Estimates, from a fitted model

For each compound: ML-estimated elastic constant C44 [GPa]; ML-estimated enthalpy of formation [eV/atom]
Fe2.825Ce0.1Ca0.081Li0.069Al1.9Ge3O12 (space group Ia-3d, #230) = 90 -2.3
Nb5Ge4 = 100 -0.51
AlVO4 = 62 -2.8
Rb3EuCl5 = 6.5 -2.4
Nb2Cd17 = 37 0.00
NbNiW = 100 -0.14
Cs3SmF6 = 10 -3.5
Bi13O2 = 13 -0.19
RbCuF3 = 28 -2.4
Fe3BWO9 = 56 -2.0
K0.04Na0.96 = 3.8 0.01
F2 (space group P63/mmc, #194) = 1.3 -0.22
Xe0.7Se0.3 = 5.4 -0.04
Zn2SiS4 = 30 -1.0
CrCoTa = 90 -0.15
Ni54Mn23I23 (space group Fm-3m, #225) = 31 -0.25
GdAl3 = 61 -0.45
Mo5GeP2 = 120 -0.41
MoPV = 150 -0.70
LaCoSn = 34 -0.55
ZrCd7SnAs4Cl10 = 14 -1.0
NaCdF3 = 18 -2.6
Sb0.22P0.78I3 = 6.2 -0.16
K3ZrF7 = 15 -3.6
NbHfCl = 41 -1.0
Ta2CuO6 = 90 -2.6
Mn0.8Ga0.2AlCu2 = 90 -0.19
Zr2Ge (space group I4/mcm, #140) = 100 -0.8
ZnSe0.96Te0.04 = 40 -0.8
Pt3N = 52 0.24
Mo3Ge7 = 140 -0.15
DyZn2 = 42 -0.44